Predictions of a model fitted to DFT (not simulated directly)

Q: What does ML-DFT (r2SCAN) give for Ca6Mg5Zn [P-1]?
A: The estimated band gap is 0.0 eV.